# Properties predicted by machine learning for possibly hypothetical materials (not first-principles results)

Calculations on In$_6$WMo$_5$ in Immm with ML-r²SCAN yield a minimum unscreened plasma energy over polarizations of 2.29 eV. With ML-r2SCAN+rVV10 with HSE06 band edges, we obtain for the Na$_2$S (111)/BaO$_2$ (001) interface a barrier height for electrons going from the substrate to the film of 0.31 eV. Calculations on Mn3GaCr2(PO4)6 in P1 with ML-r2SCAN+U yield a ΔE to next VB (same spin) of 0.237 eV. With ML-r2SCAN+U shifted to the HSE06 gap, we obtain for Co3Cr(PO4)4 in Pm an ideal solar cell efficiency for a 0.5 μm thick absorber with direct absorption only of 12.7 %. Calculations on KSrBr3 in R-3 with ML-r²SCAN yield a r2SCAN band gap without spin-orbit coupling of 5.31 eV. With ML-r2SCAN+rVV10, we obtain for Ca5Bi3 in P63/mcm a lattice vibrational free energy at 600 K of -215 meV atom⁻¹. With ML-r²SCAN, we obtain for NbCrTiGa in F$\bar{4}$3m an imaginary part of the interband dielectric function at 0.5 eV of 34.5. With ML-r2SCAN+rVV10, we obtain for Sr$_2$Au$_2$BiP in P$\bar{6}$m2 a N(E$_F$) with SOC of 0.0570 per eV per atom.